* monoclinic cerium aluminum germanide Ce$_2$AlGe$_6$ in C2/m, no. 12: ML-DFT (r2SCAN) predicted VBM–CBM gap 0.00 eV
* triclinic C$_9$H$_9$N$_3$O$_2$ in P$\bar{1}$, no. 2: ML-r²SCAN+rVV10 E$_{form}$ -0.14 eV per atom
* tetragonal intermetallic La$_2$Ho$_3$Pt$_4$Ga$_{10}$ in P4/mbm, no. 127: ML-DFT (r2SCAN) incompressibility 103 GPa
* rhombohedral Ga$_2$O$_3$(01$\bar{1}$2)/hexagonal MoTe$_2$(0001) interface: ML-r²SCAN+rVV10 (remark: this method failed a lab check) separation work 0.47 J m-2
* In0.1875Al0.8125As/AlAs0.125Sb0.875 on GaSb(001): ML-HSE06 + spin-orbit coupling (remark: this method failed a lab check) conduction band offset E$_c$(AlAs$_{0.125}$Sb$_{0.875}$) − E$_c$(In$_{0.1875}$Al$_{0.8125}$As) 0.51 eV
* HfTeSe4 in C2/m: ML-hybrid DFT (HSE06) high-frequency dielectric constant ε$_∞$ 13.5
* Sr4Pd3 in I-43d: ML-DFT (r2SCAN) E$_{form}$ -0.50 eV per atom
* trigonal KAsIO$_6$ in P312, no. 149: ML-DFT (r2SCAN) electron effective mass m* 1.43 m₀